## amorphous Sb15Ge18S33Te34
ML-r2SCAN+rVV10 results
remark: a learned potential made the glass
density: 4.53 g cm⁻³

## GeTeS glass (atomic ratio Ge:Te:S = 9:78:13)
ML-r2SCAN+rVV10 results
remark: a learned potential made the glass
density: 5.27 g cm⁻³